Estimates, from a fitted model

For each compound: ML-estimated band-gap energy [eV]; ML-estimated Debye characteristic temperature [kelvin]; ML-estimated enthalpy of formation [eV/atom]
PtP2Se6 | 1.2 175 -0.23
BaLi2Sn0.7Ge0.3S4 | 3.1 280 -1.4
AlKGeTe4 | 1.3 153 -0.58
Rh2Se3 | 0.53 302 -0.46
TiAg3TlTe4 | 1.1 128 -0.35
orthorhombic GeS0.09Se0.91 [#62] | 1.2 224 -0.29
tetragonal Zn0.3Cd0.7GeAs2 [#122] | 0.76 264 -0.15
Cu6K4S5 | 2.1 241 -0.78
FeGe3.6P4Si0.4 | 0.9 463 -0.22
BaAgSe0.99S2.01Cl | 2.1 190 -1.2
CdMn3O4 | 2.6 427 -1.8
BaCsCl3 | 7.7 172 -2.7
triclinic GaZn3AgSe5 [#1] | 2.0 243 -0.70
LiMgAs0.9P0.1O4 | 5.9 575 -2.4
Y(CuS)3 | 1.7 306 -1.0
KGd0.96La0.04ZnTe3 | 2.0 160 -1.2
VSrHO4 | 3.4 381 -2.5
MoBi2CoO7 | 2.2 267 -1.6
Ag2GaRhO4 | 2.0 321 -1.1
Na0.09K0.91AsSe2 | 1.9 163 -0.66
Y2BP3O12 | 8.0 545 -3.1
CsSb1.95As0.05S4 | 2.0 170 -0.60
TlAs0.11P0.89O2 | 3.2 199 -1.7
Mn0.02TePb0.98 | 0.33 167 -0.36
CsTl0.8064K0.0336H3 | 3.7 129 -0.13
ZrCa4P4 | 1.2 379 -1.3
Sr3MgTa2O9 | 4.5 453 -3.3
GaZnRbTe3 | 1.6 158 -0.74
PdSeO0.1S0.9 | 0.8 210 -0.28
Sn2CsIBr3Cl | 3.0 123 -1.1
Ca3Ni2(ClO2)2 | 2.3 368 -2.4
Al0.95Ga0.05As0.8Sb0.2 | 1.8 360 -0.50